Estimated by a model fitted to DFT

- fcc Ni(100) on top of tetragonal Cu2CdGeSe4(001): ML-r²SCAN+rVV10 (remark: this method failed a lab check: work of separation) ideal work of separation (W_sep) 2.32 J m-2
- Ce(111) on top of Ta2C(0001): ML-r²SCAN+rVV10 (remark: this method has passed no lab check, and failed one on pairs that react) separation work 3.61 J m-2